Throughout this document, values are a machine-learned model's estimates of what the named functional would produce, not calculations or measurements. Some random noise has been added.

Going by ML-HSE06, the neutral-interstitial binding energy for a vacancy decorated with one As on adjacent substitutional sites in Si (Fd-3m) after capturing the Zr interstitial should be about 2.7 eV.
Applied to the dopant-decorated vacancy Al3BiV in germanium, ML-HSE06 gives the total binding energy (neutral cluster relative to all its separate neutral parts, positive if bound) as about 3.15 eV.
The ML-HSE06 number for the neutral-interstitial binding energy of a single Ta interstitial trapped by a single C3V defect in Si (Fd-3m) is 5.05 eV.
With the ML-HSE06 functional, the stepwise interstitial binding energy for the W_i defect bound to a complex of one vacancy and three Be on adjoining lattice sites in germanium (remark: all defects neutral) works out to 2.58 eV.
If you need the binding energy (neutral pair relative to its separate neutral parts, positive if bound) for one Sr atom in place of a host Ge atom next to S occupying one Si site in SiGe, ordered as zinc blende (the real alloy is random), ML-HSE06 gives 3.20 eV.
Here the neutral-pair binding energy (positive when the pair is more stable than its separate neutral parts) for a defect pair in SiGe with interstitial Hf next to a single Se atom replacing Si is given by ML-HSE06 as 1.63 eV.
The neutral binding energy (referenced to the two isolated neutral defects, positive if pairing is favoured) for Cd on the Ge sublattice next to substitutional Mg in germanium, according to ML-HSE06, is 0.95 eV.
For the Pt interstitial held at the AlV complex in silicon, the trapping energy (energy released when the neutral cluster binds one more neutral interstitial) at the ML-HSE06 level of theory is 4.7 eV.
With exchange and correlation described by ML-HSE06, the binding energy (separated minus paired, all defects neutral) for a single F atom replacing Si and Ta on the Ge sublattice in adjacent positions in the SiGe lattice is 2.4 eV.
The ML-HSE06 result for the neutral complex binding energy of Mo occupying one Si site as a nearest neighbour of Na occupying one Si site in silicon is 2.06 eV.
The entry for SiGe containing one Ag atom in place of a host Ge atom and one In atom in place of a host Si atom as nearest neighbours records the ML-HSE06 pair stabilization energy (energy saved by combining two neutral defects into a neutral complex) as about 1.0 eV.
At the ML-HSE06 level, the neutral-interstitial binding energy for the complex formed when the N interstitial joins the SV complex in germanium is 3.1 eV.
The ML-HSE06 result for the neutral-interstitial binding energy of the defect in Si made by adding an extra Sc atom between lattice sites to a cluster of four N substituted next to a vacancy is 1.66 eV.
If ML-HSE06 is used for the nearest-neighbour configuration of an extra Co atom between lattice sites and one Ni atom in place of a host Si atom in SiGe, ordered as zinc blende (the real alloy is random), the resulting complex binding energy (sum of the two neutral formation energies minus that of the neutral pair) is 1.7 eV.
The ML-HSE06 prediction for the interstitial binding energy (relative to the existing neutral cluster and a distant neutral interstitial, positive if bound) of the vanadium interstitial trapped by a vacancy whose nearest neighbours include four Al in Ge (Fd-3m) is about 2.3 eV.
Note on a vacancy with one N on neighbouring lattice sites in germanium after capturing a single Mo interstitial: sequential binding energy (energy with which the preformed neutral cluster holds one further neutral interstitial) with ML-HSE06 is about 4.9 eV.
Evaluating the neutral binding energy (referenced to the two isolated neutral defects, positive if pairing is favoured) for a defect pair in Ge with Sb substituting for Ge next to the La-on-Ge substitution with ML-HSE06 gives 1.3 eV.
Question: For a monovacancy with two S substituted in its first shell in germanium after capturing one H atom in an interstitial position, what is the sequential binding energy (energy with which the preformed neutral cluster holds one further neutral interstitial) in ML-HSE06? Answer: about 1.9 eV.
